All values below are estimates from a machine-learned model of what the named method would give, not calculations or measurements. Some random noise has been added.

[ML-predicted r2SCAN] The relaxed separation energy per unit area for Cu(111)/tugarinovite-type MoO2(010) with 2.5 P atoms per square nanometre between film and substrate (remark: not checked against measurements) is about 0.7 J/m².
Estimated association energy (energy released on pairing, with all species neutral) for Br occupying one F site as a nearest neighbour of a single Sc interstitial in fluorite CaF2 (ML-predicted HSE06): about -0.47 eV.
In this work, the segregation energy (dopant energy at the best interface site minus that inside the semiconductor) for an interface between Pt2Ga3 (relaxed from COD 7221119) and Ge(001) containing C substituting for Ge (remark: an idealized interface) at the ML-predicted r2SCAN level is -0.20 eV.
Next is the 1NN complex of O substituting for C with Pd on a host lattice site in C, where ML-predicted HSE06 puts the pair dissociation energy (energy needed to split the neutral pair into isolated neutral defects) at about 5.9 eV.
The short answer is that the ML-predicted r2SCAN dopant segregation energy (positive if the dopant prefers the semiconductor interior to every interface site) for one Na atom in an interstitial position sitting between the NiSi2 film and the Si(110) surface (remark: an idealized interface) is -0.5 eV.
The predicted binding energy (neutral pair relative to its separate neutral parts, positive if bound) for the N-on-Si substitution immediately neighbouring substitutional O on the Si site in SiGe (F-43m), using ML-predicted HSE06, is 0.9 eV.
The predicted impurity-modified work of separation for the interface between W(110) and Si-ended CoSi(111) (FeSi structure) containing C impurities at 1.3e15 cm⁻² (remark: not checked against measurements), using ML-predicted r2SCAN, is about 2.13 J/m².
At the ML-predicted r2SCAN level, the interfacial dopant segregation energy for an interstitial B atom at the interface of amorphous Sc0.6La0.4O1.5 on Si(001) (remark: an idealized interface; a learned potential made the glass) is -3.8 eV.
Within the ML-predicted HSE06 approximation, the neutral-pair binding energy for silicon with an extra Au atom between lattice sites sitting right next to the Cl interstitial takes the value about 1.0 eV.
The short answer is that the ML-predicted r2SCAN relaxed work of separation for CuZn(110) on baddeleyite-type HfO2(111) with 10.3 atoms/nm² of H where the two meet (remark: not checked against measurements) is 0.6 J/m².
The ML-predicted HSE06 data give the neutral-state binding energy for a single Mo atom replacing Ti and a single Nb interstitial side by side in rutile TiO2 as 2.2 eV.
The ML-predicted HSE06 neutral-state binding energy for one vanadium atom in place of a host La atom and a single Pt interstitial on neighbouring sites in La2O3 is 1.9 eV.
For one Pd atom in an interstitial position at the buried interface of ScPd2Ga-covered Ge(001) (remark: an idealized interface), ML-predicted r2SCAN gives the dopant segregation energy as -2.1 eV.
Property: interface segregation energy; system: a substitutional Be atom placed at the HfH2-on-Si(001) interface (remark: an idealized interface); ML-predicted r2SCAN value: -2.40 eV.
Q: What is the ML-predicted HSE06 defect-pair binding energy (all species neutral, positive for attraction) for the first-neighbour pair formed by Ga at a site normally held by N and a single Ca atom replacing N in Si2N2O? A: 2.0 eV.
The ML-predicted r2SCAN prediction for the interface segregation energy (referenced to the dopant inside the semiconductor, negative if the best interface site attracts it) of the Ru interstitial sitting between the TiSe film and the Si(001) surface (remark: an idealized interface) is about -1.59 eV.
Evaluating the relaxed work of separation (impurity left on the energetically preferred surface) for the interface between Sn(100) and rock salt-type ZrN(001) containing H at a dose of 8.6e14 cm^-2 (remark: this method has passed no lab check, and failed one on pairs that react) with ML-predicted r2SCAN+rVV10 gives about 1.2 J/m2.
Q: What is the ML-predicted HSE06 pair binding energy for Sr on the Ge sublattice immediately neighbouring Mn at an interstitial site in Ge (Fd-3m) (remark: all defects neutral)? A: about 2.2 eV.
